Machine-learning estimates, not calculations

Crystal	Case	Theory	Binding energy (positive if they attract) (between neutral defects) [eV]
3C-SiC	Cl_Si-P_Si complex	ML-estimated HSE06	0.91